# Machine-learning estimates for real and hypothetical materials (not first-principles results)

## CaMgNi(PO4)2 (P-1)
ML-r2SCAN+U results
valence-band separation Ev1 − Ev2 within the VBM spin channel: 0.013 eV

## Zr3Mo2S4O24 (Cmcm, orthorhombic)
ML-r2SCAN+rVV10 results
vibrational contribution to the free energy at 298 K: 62 meV per atom

## CaAl2Se4 (Fddd, orthorhombic), aluminum-on-calcium antisite defect (Al_Ca)
ML-DD-RSH-CAM results
remark: further charges may be stable
transition level ε(1+/0) measured down from the CBM: 2.46 eV

## Sb2BiAs (Cmce)
ML-r2SCAN+rVV10 results
elastic anisotropy (universal index): 4.3